GdCr2SbO6 (space group Pc) / ML-DFT-r2SCAN / lattice vibrational free energy at 1000 K -217 meV/atom
Ba3NpPu2O9 (space group C2/m) / ML-DFT-r2SCAN / lattice vibrational free energy at 1000 K -337 meV/atom